Note: every value here is a machine-learned estimate of the named method's result; none was calculated or measured. Some random noise has been added.

For the interface between Ru(0001) and BaSO4(100) (baryte structure) containing S impurities at 8.4e14 cm⁻² (remark: this method failed a lab check: a work of adhesion's change between two substrates), the relaxed interfacial work of separation at the ML-predicted r2SCAN+rVV10 level of theory is 0.25 J/m².
Going by ML-predicted r2SCAN, the work of separation (relaxed, with the impurity staying on whichever surface gives the lower energy) for the Ta(110)-on-Ti5Si3(10-10) (Mn5Si3 structure) interface carrying 6.6 atoms/nm² of N (remark: not checked against measurements) should be about 3.52 J/m².
We report the ML-predicted r2SCAN+rVV10 relaxed separation energy per unit area for a film of TiAl(101) on tetragonal zirconia-type HfO2(101) with 1.2e15 atoms/cm² of C at the interface (remark: this method failed a lab check: a work of adhesion's change between two substrates) as 0.14 J/m².
In the case of Pt(111) bonded to B-ended ReB2(0001) (rhenium diboride structure) with 3.9 atoms of B per square nanometre in between (remark: not checked against measurements), the relaxed adhesion energy (work per area to split the interface, minimized over which surface keeps the impurity) from ML-predicted r2SCAN is 1.8 J/m2.
If you need the interfacial work of separation (both surfaces relaxed, impurity retained by the one that binds it more strongly) for an overlayer of Cr(110) on Pd2Si(11-21) (Fe2P structure) with 13.2 C atoms per square nanometre at the buried interface (remark: not checked against measurements), ML-predicted r2SCAN gives 0.7 J/m².
The ML-predicted r2SCAN+rVV10 value of the work of separation after relaxation for the Mo(110)/Ni2Si(100) (Co2Si structure) boundary decorated with S at a coverage of 0.55 ML (remark: this method has passed no lab check, and failed one on pairs that react) is 1.6 J/m2.
For Al(001) on rock salt-type LiF(001) with Mg at a dose of 5.6e14 cm^-2 between them (remark: this method failed a lab check: a work of adhesion's change between two substrates), the relaxed work of separation (impurity left on the energetically preferred surface) at the ML-predicted r2SCAN+rVV10 level of theory is 0.48 J/m².
For Ir(111) deposited over a sheet density of 9.3e14 N atoms per cm² on Ti-ended Ti2AlN(0001) (211 MAX structure) (remark: this method has passed no lab check, and failed one on pairs that react), ML-predicted r2SCAN+rVV10 gives the relaxed separation energy per unit area as 1.66 J/m2.
The ML-predicted r2SCAN number for the relaxed separation energy per unit area of NiAl(110)/rock salt-type HfN(001) with 9.8e14 Cr atoms per square centimetre between film and substrate (remark: not checked against measurements) is about 2.69 J/m2.
The ML-predicted r2SCAN number for the relaxed separation work of WO3(010) (monoclinic tungsten trioxide structure) covered first with 3.6 S atoms per square nanometre and then with Pt(001) (remark: not checked against measurements) is 0.1 J/m2.
At the ML-predicted r2SCAN level, the work of separation (relaxed, with the impurity staying on whichever surface gives the lower energy) for LaScO3(010) (orthorhombic perovskite structure) covered first with an amount of H equivalent to 0.44 ML and then with Nb(110) (remark: not checked against measurements) is 1.3 J/m2.
The ML-predicted r2SCAN+rVV10 number for the relaxed work of separation of an overlayer of Cu(001) on TaB(111) (CrB structure) with 1.2e15 S atoms per square centimetre at the buried interface (remark: this method has passed no lab check, and failed one on pairs that react) is about 1.5 J/m2.
